Surrogate-model predictions for real and hypothetical materials (not simulated directly).

Calculations on the Hf₃W/a-ZrO₂ interface with ML-r2SCAN meta-GGA (remark: a learned potential made the glass) yield a unrelaxed work of separation of 4.3 J/m².
With an ML model of a dielectric-dependent hybrid + SOC, we obtain for a Ba₀.₅Pb₀.₅SnO₃/PbZr₀.₂₅Sn₀.₇₅O₃ heterostructure, strained to SrHfO₃ (001) (remark: this method failed a lab check) a hole barrier from the first layer into the second of -0.6 eV.